| Crystal | Symmetry | System | Method | Remark | Result |
|---|---|---|---|---|---|
| PbSnO3/BaSn0.25Zr0.75O3 on KNbO3(001) | - | - | an ML model of a dielectric-dependent hybrid + spin-orbit coupling | this method failed a lab check | hole barrier from the first layer into the second 0.86 eV |
| Zn8TeSe7 | F-43m, no. 216 | vacant Zn site, optimal growth conditions for forming the defect | ML-r2SCAN with HSE06 band edges | further charges may be stable | formation energy with Fermi level in mid gap 1.20 eV |
| GaAlO3 | P2_1/m, no. 11 | vacant O site | ML-DD-RSH-CAM | further charges may be stable | transition level above valence band (0/-1) 6.97 eV |
| diamond (111) covered by ErAs | - | - | ML-r2SCAN | - | interface energy 3.67 J/m² |